Compound; Functional; Remark; Result
LaYO3/Ba0.5Sr0.5ZrO3 heterojunction (substrate: LaInO3(001)); an ML model of a dielectric-dependent hybrid+SOC; this method failed a lab check; CBM of Ba0.5Sr0.5ZrO3 relative to LaYO3 -1.78 eV
PbSnO3/AgNbO3 heterojunction (substrate: NaNbO3(001)); an ML model of a dielectric-dependent hybrid+SOC; this method failed a lab check; CBM of AgNbO3 relative to PbSnO3 -0.76 eV
β-Ga2O3/β-(Al0.75Ga0.25)2O3 heterojunction (substrate: β-Al0.25In0.25Ga1.5O3(−201)); an ML model of a dielectric-dependent hybrid+SOC; this method failed a lab check; CBM of β-Al1.5Ga0.5O3 relative to β-Ga2O3 1.17 eV
β-Al0.75Ga1.25O3/β-Al0.5In0.25Ga1.25O3 on β-In0.25Ga1.75O3(010); an ML model of a dielectric-dependent hybrid+SOC; this method failed a lab check; CBM of β-Al0.5In0.25Ga1.25O3 relative to β-Al0.75Ga1.25O3 -0.48 eV
La0.5Y0.5Ga0.5Lu0.5O3/KNbO3 heterojunction (substrate: Ca0.5Pb0.5Sn0.5Ti0.5O3(001)); an ML model of a dielectric-dependent hybrid+SOC; this method failed a lab check; CBM of KNbO3 relative to La0.5Y0.5Ga0.5Lu0.5O3 -3.87 eV
YGa0.25Sc0.75O3/NaSbO3 heterojunction (substrate: PrScO3(001)); an ML model of a dielectric-dependent hybrid+SOC; this method failed a lab check; CBM of NaSbO3 relative to YGa0.25Sc0.75O3 -4.04 eV
Sr0.5Pb0.5ZrO3/La0.5Y0.5Al0.25Sc0.75O3 heterojunction (substrate: LaScO3(001)); an ML model of a dielectric-dependent hybrid+SOC; this method failed a lab check; CBM of La0.5Y0.5Al0.25Sc0.75O3 relative to Sr0.5Pb0.5ZrO3 1.27 eV
PbTi0.25Ge0.75O3/BiGaO3 on NaSbO3(001); an ML model of a dielectric-dependent hybrid+SOC; this method failed a lab check; CBM of BiGaO3 relative to PbTi0.25Ge0.75O3 0.62 eV